Surrogate-model predictions

- Nb (110)/RhTe (10-10): surrogate r2SCAN+rVV10 work of separation 3.1 J/m²
- TaC (100)/TlSbTe2 (0001): surrogate r2SCAN+rVV10 (remark: this method failed a lab check: work of separation) work of separation 0.5 J/m²
- Hf5Te4 (110)/MnO2 (100): surrogate r2SCAN+rVV10 (remark: this method failed a lab check: work of separation) work of separation 1.9 J/m²
- NaF (100)/AgGaS2 (101): surrogate r2SCAN+rVV10 work of separation 0.3 J/m²